Within ML-r2SCAN, glassy Ga36As9Te55 (remark: a learned potential made the glass) is found to have a low-frequency dielectric constant of 16.7. glassy 62GeO2-24ZrO2-14SiO2 (mol%) was studied in ML-r2SCAN (remark: a learned potential made the glass), where its low-frequency dielectric constant equals 8.2. Within ML-r2SCAN, amorphous S46Ga22Ag21Si11 oxide (remark: a learned potential made the glass) is found to have a low-frequency dielectric constant of 7.18. glassy Al0.83La0.17O1.206N0.196 was studied in ML-r2SCAN (remark: a learned potential made the glass), where its low-frequency dielectric constant equals 11.9. amorphous Y33La30Zr20Hf17 oxide was studied in ML-r2SCAN (remark: a learned potential made the glass), where its low-frequency dielectric constant equals 22.2. Within ML-r2SCAN, amorphous As9Ge5S76Te10 (remark: a learned potential made the glass) is found to have a low-frequency dielectric constant of 7.7. glassy Ge14Se86 was studied in ML-r2SCAN (remark: a learned potential made the glass), where its low-frequency dielectric constant equals 7.9. amorphous Sn7S93 was studied in ML-r2SCAN (remark: a learned potential made the glass), where its low-frequency dielectric constant equals 5.66.